# A fitted model's guesses for materials that may not exist

| compound | symmetry | theory | remark | result |
|---|---|---|---|---|
| two-layer ThTe2I2 slab | - | ML-r2SCAN+rVV10 | this method failed a lab check | W_sep 0.21 J m⁻² |
| (1 1 0)-oriented O5Rb4Te surface | I4 | ML-r2SCAN+rVV10 | - | ionization potential 2.9 eV |